cubic LiRh2RuSc8 in No. 217 | ML-r2SCAN meta-GGA | predicted electronic band gap 0.00 eV
CuGa3P2Se2 in C2 | ML-r2SCAN meta-GGA | predicted electronic band gap 0.99 eV